Machine-learning estimates, not calculations

Q: What does surrogate r2SCAN+rVV10 give for the Ta2C(01-11) (P-3m1)/ScB2(0001) (P6/mmm) interface?
A: The ideal work of separation (W_sep) is 5.35 J/m².

Q: What does surrogate r2SCAN+rVV10 give for the La2O3(0001) (P-3m1)/RuGe(100) (P213) interface?
A: The ideal work of separation (W_sep) is 1.45 J/m².